At the ML model of a dielectric-dependent hybrid+SOC level, a KTa0.75Nb0.25O3/K0.5Na0.5SbO3 heterostructure, pseudomorphic on La0.5Bi0.5Al0.5Sc0.5O3(001) (remark: this method failed a lab check) shows a conduction band discontinuity ΔE_c (positive if higher in K0.5Na0.5SbO3) of -1.47 eV. At the ML-r²SCAN level, Rb2CaZn2Si2H10 in P-1, no. 2 shows a hole eff. mass of 1.79 m_0. According to ML-r²SCAN+rVV10, the (11-20) face of hafnium(IV) carbide in P-6m2, no. 187 has a work function Φ of 3.73 eV. According to ML-r²SCAN with HSE06 band edges, the Cu_Mg defect in MgBeSe2 in P4/nmm, no. 129 (remark: further charges may be stable) has an acceptor ionization energy (0/−) of 1.15 eV. According to ML-HSE06+SOC, an In0.125Ga0.875N/Mg0.25Cd0.125Zn0.625O heterostructure, pseudomorphic on GaN(10−10) (remark: this method failed a lab check) has a valence band discontinuity ΔE_v (positive if higher in In0.125Ga0.875N) of 0.24 eV. At the ML-HSE level, SrTlMn2O5 in P4/mmm shows a predicted bandgap of 0.03 eV. At the ML-r²SCAN level, the (01-15) surface of Cd4Al15 in R-3m shows a surface energy per unit area of 0.72 J m-2. At the ML-GGA-PBEsol level, Y2VB6 in P6/mmm shows a bulk modulus B_0 of 198 GPa.